Machine-learning estimates, not calculations

ML-HSE gives interstitial Cr next to interstitial Na in BN [F-43m] a binding energy of the complex ((Cr$_\text{i}$-Na$_\text{i}$)[3+] from Cr$_\text{i}$[2+] + Na$_\text{i}$[+], isolated defects minus complex) of -1.07 eV.
ML-predicted HSE gives Sn on Si's site next to interstitial Cr in β-Si3N4 [P63/m] (remark: shallow levels aren't counted) an acceptor level (0/-) above E$_{v}$ of 3.55 eV.
ML-HSE gives a defect pair of Ag on the Hf site and Be on the Hf site in monoclinic hafnium oxide a binding energy of the complex (Fermi energy at the conduction band edge, isolated defects minus complex) of -0.68 eV.
ML-HSE predicts that a defect pair of Al on the Y site and C on the O site in cubic yttrium oxide [Ia-3] (remark: shallow levels aren't counted) has a transition level (6+/4+) above E$_{v}$ of 2.05 eV.
surrogate HSE gives a defect pair of Al on the Zr site and Na on the Zr site in baddeleyite (zirconia) (remark: shallow levels aren't counted) an acceptor level (0/-) above E$_{v}$ of 0.75 eV.
ML-estimated HSE gives a defect pair of S on the O site and interstitial O in corundum (alumina) (remark: shallow levels aren't counted) a donor level (+/0) above E$_{v}$ of 2.33 eV.
ML-HSE gives P on Si's site next to W on Hf's site in HfSiO4 [I41/amd] a binding energy of the complex ((P$_\text{Si}$-W$_\text{Hf}$)[4-] from P$_\text{Si}$[-] + W$_\text{Hf}$[3-], isolated defects minus complex) of 0.36 eV.
ML-HSE predicts that a defect pair of an interstitial Co atom and an interstitial Mn atom in beta-gallium oxide has a binding energy of the complex ((Co$_\text{i}$-Mn$_\text{i}$)[3+] from Co$_\text{i}$[+] + Mn$_\text{i}$[2+], isolated defects minus complex) of -0.64 eV.
ML-predicted HSE gives a defect pair of Ga on the P site and an interstitial vanadium atom in zinc-blende indium phosphide (remark: shallow levels aren't counted) a double donor level (2+/+) above E$_{v}$ of 0.22 eV.
ML-predicted HSE gives K on In's site next to interstitial F in bixbyite In2O3 [Ia-3] (remark: shallow levels aren't counted) an acceptor level (0/-) below E$_{c}$ of 1.63 eV.
ML-predicted HSE gives a defect pair of Se on a lattice site and an interstitial F atom in diamond cubic silicon [Fd-3m] a binding energy of the complex ((Se$_\text{Si}$-F$_\text{i}$)[+] from Se$_\text{Si}$[0] + F$_\text{i}$[+], isolated defects minus complex) of 1.49 eV.
surrogate HSE gives a defect pair of F on the As site and K on the Ga site in zinc-blende gallium arsenide [F-43m] (remark: shallow levels aren't counted) a transition level (0/2-) above E$_{v}$ of 1.22 eV.